Estimates, from a fitted model

# ML-estimated linear expansion coefficient [×10⁻⁶ K⁻¹]; ML-estimated coefficient of thermal conductivity [W m⁻¹ K⁻¹]; ML-estimated H_V [gigapascals]; ML-estimated mean atomic volume [Å³]
Ni0.97Mg0.02Zn0.007Ca0.003SiO3 = 9.4 6.0 10 10.25
Ca0.6Y0.36F2.4 = 17.4 3.0 2.4 12.71
La0.25Zr0.75 = 7.8 11 1.6 26.1
TiGeO4 = 6.9 5.0 11 10.06
Al0.85Sc0.15N = 4.8 7.7 16 10.85
K2.94Na0.06TbSi2O7 = 12.0 1.7 5.1 15.58
SiTe13 = 22.5 0.72 1.0 33.6
Se0.8S0.2 = 30.3 1.3 0.66 26.7
Mg3Al2Si3Se12 = 10.6 1.1 3.4 24.2
Li3HTeS4 = 24.1 1.1 1.4 19.56
Cs2RbBr3 = 45.1 0.75 0.15 40.1
TiHfIn0.98Mg0.02C (P6_3/mmc, no. 194) = 8.4 33 4.7 16.08
N1.5O0.5C0.985 = 31.3 5.8 2.0 12.78
Si0.99P0.01 = 2.8 60 10 20.2
Si0.86TeCd0.14 = 13.6 1.4 2.2 28.6
BaGeN2 (Pna21) = 8.7 5.7 8 16.26
Hf6Si2B = 8.2 20 13 17.84
RbZnAs = 21.5 3.2 2.2 28.3
Ni13Gd = 11.7 46 3.3 12.13
Fe1.15Rh0.85 = 9.8 46 2.8 13.21
TmSiRu = 10.0 9 7.8 17.30
calcium sulfite = 16.5 2.5 3.2 13.44
Y9Al4TlSe2S18 = 10.9 1.2 3.5 22.9
Fe0.94Si0.06Sn2 (I4/mcm, no. 140) = 17.6 9 3.5 18.82
BaRbZn2S4 = 17.3 1.1 2.0 25.5
Ni3Ga5 = 14.2 68 7.9 13.89
KTiVO5 = 11.1 2.4 4.5 14.32
Ni2Si0.95Ge0.05O4 (Pnma) = 10.7 5.3 9 10.03
scandium hexaboride = 5.6 51 26 9.16
Zn3Ti9O20 = 8.8 3.1 9 11.62
HfNbC2 = 7.6 34 26 11.67
Ni0.7Au0.3 = 13.8 63 2.3 12.80